Estimates, from a fitted model

# ML-estimated elastic constant C44 [GPa]; ML-estimated shear modulus [GPa]
Mo₃Sb₄.₈₆Te₂.₁₄, 74, 62
silver hydride, 23.1, 19.0
Mn₃Al₂(GeO₄)₃, 89, 85
Al₄P, 37.3, 42.6
N3Zn, 12.5, 14.8
Fe₀.₀₅Ni₀.₉₅, 130, 84
tetragonal YbFeAsO (P4/nmm, No. 129), 42.2, 45.0
Re2SiN4, 117, 130